1. Nb<sub>2</sub>FeBa<sub>2</sub>O<sub>8</sub> in C2/c, #15: ML-HSE electronic polarisability 23.2 Å³ per formula unit